compound & space group & case & method & ionization energy [eV] \\
\hline
SbGaTe & Pnma & (100) surface & ML-r²SCAN+rVV10 & 5.08 \\